* KTaO₃/SrTi₀.₇₅Ge₀.₂₅O₃ interface grown on BiScO₃(001): an ML model of a dielectric-dependent hybrid + spin-orbit coupling (remark: this method failed a lab check) hole barrier from the first layer into the second -0.29 eV
* Ba₀.₅Pb₀.₅TiO₃/SrHf₀.₅Sn₀.₅O₃ interface grown on NaSbO₃(001): an ML model of a dielectric-dependent hybrid + spin-orbit coupling (remark: this method failed a lab check) hole barrier from the first layer into the second 1.74 eV